At the ML-r2SCAN and r2SCAN+rVV10 level, TmAlS3 (space group Pm) shows a high-frequency dielectric constant ε∞ of 5.1.
At the ML-r2SCAN level, Ga2VNa5Ge2O12 (space group Cc, #9) shows a high-frequency dielectric constant ε∞ of 2.9.
According to ML-r2SCAN and r2SCAN+rVV10, Sn(SeO4)2·2H2O (space group P2_1/c, #14) has a high-frequency dielectric constant ε∞ of 2.8.
According to ML-r2SCAN, ScAl2In3FeN7 (space group P-1) has an ε_elec from r2SCAN of 6.6.
At the ML-r2SCAN level, Au2RbPO4 (space group I-42d, #122) shows a high-frequency dielectric constant ε∞ of 3.3.
According to ML-r2SCAN and r2SCAN+rVV10, La2AtBr5 (space group Pm, #6) has a high-frequency dielectric constant ε∞ of 4.5.
At the ML-r2SCAN level, BeAg2SiSe4 (space group I-4, #82) shows an ε_elec from r2SCAN of 6.9.
According to ML-r2SCAN+U, TiV2O7 (space group C2) has a high-frequency dielectric constant ε∞ of 5.1.
At the ML-HSE06 level, O2PbF5 (space group C2, #5) shows a high-frequency dielectric constant ε∞ of 2.9.
According to ML-r2SCAN+U, Mo3SrO10 (space group P2_1/c, #14) has a high-frequency dielectric constant ε∞ of 4.4.
At the ML-r2SCAN level, TlKH2Cl4 (space group I422, #97) shows an ε_elec from r2SCAN of 3.1.
According to ML-r2SCAN, Sb6S8Te (space group P-1, #2) has an ε_elec from r2SCAN of 11.
At the ML-HSE06 level, LiSCN (space group P6_3mc, #186) shows a high-frequency dielectric constant ε∞ of 2.9.
According to ML-HSE06, AlAc3Si2O9 (space group P2_1/c, #14) has a high-frequency dielectric constant ε∞ of 3.6.
At the ML-r2SCAN and HSE06 level, Zn4PdS5 (space group C2/m) shows a high-frequency dielectric constant ε∞ of 6.3.
According to ML-r2SCAN, Cu2ZnSiCs2Se2 (space group P1, #1) has an ε_elec from r2SCAN of 6.1.
According to ML-r2SCAN and r2SCAN+rVV10, Ca4Te3Se4 (space group C2/m, #12) has a high-frequency dielectric constant ε∞ of 9.
According to ML-r2SCAN, GaCaSbO5 (space group C2/c, #15) has a high-frequency dielectric constant ε∞ of 3.5.
According to ML-r2SCAN, Cu2Ba2O3 (space group C2/m, #12) has a high-frequency dielectric constant ε∞ of 4.0.
At the ML-HSE06, on the structure from r2SCAN+rVV10 level, GaTi4VO12 (space group C2) shows an electronic contribution to the relative permittivity at the HSE06 level of 5.1.
At the ML-r2SCAN+U and HSE06 level, TaRhNiO6 (space group P4_2nm, #102) shows a high-frequency dielectric constant ε∞ of 11.
At the ML-r2SCANh level, MnNa2Se2S (space group C2/c, #15) shows a high-frequency dielectric constant ε∞ of 8.0.
According to ML-r2SCAN, Sc7BN8 (space group P3_1, #144) has an ε_elec from r2SCAN of 8.
At the ML-HSE06 level, Na2CoGeO4 (space group Pmn21) shows a high-frequency dielectric constant ε∞ of 2.8.
According to ML-r2SCANh, NaLiZnTe2 (space group P3m1) has a high-frequency dielectric constant ε∞ of 5.9.
According to ML-HSE06, CoTiO4 (space group Cmmm, #65) has a high-frequency dielectric constant ε∞ of 8.
According to ML-r2SCAN and r2SCAN+rVV10, Ag2SeBr8 (space group P-1) has a high-frequency dielectric constant ε∞ of 6.3.
According to ML-r2SCAN and r2SCAN+rVV10, Cd2Si3Se7S (space group Cm) has a high-frequency dielectric constant ε∞ of 5.4.
According to ML-r2SCAN, Sc4SeSO12 (space group P321, #150) has a high-frequency dielectric constant ε∞ of 4.1.
According to ML-HSE06, on the structure from optB88-vdW, Sn2Ca2TeS4 (space group P1, #1) has an electronic contribution to the relative permittivity at the HSE06 level of 7.2.
At the ML-HSE06 level, ZrRu2Si (space group Fm-3m, #225) shows a high-frequency dielectric constant ε∞ of 23.
At the ML-r2SCAN+U and PBEsol+U level, Co7Al3La2CO18 (space group P-1, #2) shows a high-frequency dielectric constant ε∞ of 6.1.